Predictions of a model fitted to DFT for possibly hypothetical materials (not simulated directly):

lithium antimony hexafluoride (R-3), Si substitutional on Sb by ML-HSE06 hybrid DFT (remark: further charges may be stable) → (+/0) donor level above the valence band 1.8 eV
chalcopyrite ZnSiSb₂, Si vacancy by ML-HSE06 hybrid DFT (remark: further charges may be stable) → (+/0) donor level above the valence band 0.0 eV
GaGeCN (P3m1), interstitial N by ML-r2SCAN with HSE06 band edges (remark: further charges may be stable) → (+/0) donor level above the valence band 1.4 eV
Ca₃Ge₂P₄ (P2₁/c), S substitutional on P by ML-HSE06 hybrid DFT (remark: further charges may be stable) → (+/0) donor level above the valence band 1.4 eV
Bi₂SrLi₄ (R-3m), native Bi interstitial by ML-HSE06 hybrid DFT (remark: further charges may be stable) → (+/0) donor level above the valence band 0.3 eV
InBiBa₂S₅ (Cmc2₁), Cl substitutional on S by ML-DD-RSH-CAM (remark: further charges may be stable) → (+/0) donor level above the valence band 2.5 eV
SrLiAs (P-6m2), As vacancy by ML-r2SCAN with HSE06 band edges (remark: further charges may be stable) → (+/0) donor level above the valence band 1.4 eV
NiK₃S₂ (R-3c), As substitutional on S by ML-HSE06 hybrid DFT (remark: further charges may be stable) → (+/0) donor level above the valence band 0.3 eV
Ga₂Ag₂S₃O (C2), antisite O on the Ga sublattice by ML-HSE06 hybrid DFT (remark: further charges may be stable) → (+/0) donor level above the valence band 0.6 eV
RbNa₂HoP₂O₈ (P-3m1), Ba substitutional on Rb by ML-r2SCAN with HSE06 band edges (remark: further charges may be stable; 4f levels left out) → (+/0) donor level above the valence band 5.8 eV
Ca₂SrO₃ (P-3m1), native O interstitial by ML-r2SCAN+rVV10 with HSE06 band edges (remark: further charges may be stable) → (+/0) donor level above the valence band 0.5 eV
Sr₂P₂S₆ (P2₁/c), S vacancy by ML-HSE06 hybrid DFT (remark: further charges may be stable) → (+/0) donor level above the valence band 0.7 eV
PdRb₂F₆ (Fm-3m), F vacancy by ML-r2SCAN with HSE06 band edges (remark: further charges may be stable) → (+/0) donor level above the valence band 1.4 eV
ordered Ga₀.₂Al₀.₈P (Imm2), native Al interstitial by ML-r2SCAN with HSE06 band edges (remark: further charges may be stable) → (+/0) donor level above the valence band 2.2 eV
trititanium tetranitride (I-43d), Ga substitutional on N by ML-HSE06 hybrid DFT (remark: further charges may be stable) → (+/0) donor level above the valence band 1.1 eV
KZn₂BO₃Cl₂ (R32), S substitutional on Cl by ML-HSE06 hybrid DFT (remark: further charges may be stable) → (+/0) donor level above the valence band 0.7 eV
MoCa₃N₄ (Pmn2₁), native Mo interstitial by ML-r2SCAN with HSE06 band edges (remark: further charges may be stable) → (+/0) donor level above the valence band 2.8 eV
ordered Sr₀.₈Ca₀.₂O (I4/m), K substitutional on Ca by ML-r2SCAN with HSE06 band edges (remark: further charges may be stable) → (+/0) donor level above the valence band 0.4 eV
ordered Ga₀.₅Al₀.₅Sb (Cmc2₁), native Sb interstitial by ML-r2SCAN+rVV10 with HSE06 band edges (remark: further charges may be stable) → (+/0) donor level above the valence band 0.4 eV
BaAsF₇ (P-1), K substitutional on Ba by ML-r2SCAN with HSE06 band edges (remark: further charges may be stable) → (+/0) donor level above the valence band 0.7 eV
RaHg₂S₃ (Cmc2₁), antisite S on the Ra sublattice by ML-r2SCAN with HSE06 band edges (remark: further charges may be stable) → (+/0) donor level above the valence band 0.6 eV
TlHP₂O₇ (P2₁/c), Be substitutional on H by ML-r2SCAN with HSE06 band edges (remark: further charges may be stable) → (+/0) donor level above the valence band 1.8 eV
bismuth orthoniobate (C222₁), Br substitutional on O by ML-r2SCAN with HSE06 band edges (remark: further charges may be stable) → (+/0) donor level above the valence band 3.3 eV
C₁₄H₁₃NO₂ (P-1), O vacancy by ML-r2SCAN with HSE06 band edges (remark: further charges may be stable) → (+/0) donor level above the valence band 0.7 eV
GaPO4 (P3121), Ru on O's site by ML-DD-RSH-CAM (remark: further charges may be stable) → (+/0) donor level above the valence band 5.2 eV
Mg3N2 (Ia-3), S on N's site by ML-r2SCAN with HSE06 band edges (remark: further charges may be stable) → (+/0) donor level above the valence band 2.7 eV
alarsite (aluminum orthoarsenate), Se substitutional on As by ML-DD-RSH-CAM (remark: further charges may be stable) → (+/0) donor level above the valence band 6.2 eV
Mn₂MgLi₂O₆ (C222₁), F substitutional on O by ML-HSE06 hybrid DFT (remark: further charges may be stable) → (+/0) donor level above the valence band 2.6 eV
disilver dimolybdate (P-1), H interstitial defect by ML-HSE06 hybrid DFT (remark: further charges may be stable) → (+/0) donor level above the valence band 2.2 eV
CaZn3O4 (Cm), F on O's site by ML-HSE06 hybrid DFT (remark: further charges may be stable) → (+/0) donor level above the valence band 3.0 eV
ordered AgInSe₀.₅S₁.₅ (C2), Sm substitutional on Ag by ML-HSE06 hybrid DFT (remark: further charges may be stable; 4f levels left out) → (+/0) donor level above the valence band 1.4 eV